Estimated by a model fitted to DFT

cubic LaPd3 (111)/cubic LaMg2 (111) stack by ML-r²SCAN+rVV10 → work of separation per unit area 2.56 J m⁻²
tetragonal WSi2 (110)/hexagonal Nb2GaC (0001) stack by ML-r²SCAN+rVV10 → work of separation per unit area 5.03 J m⁻²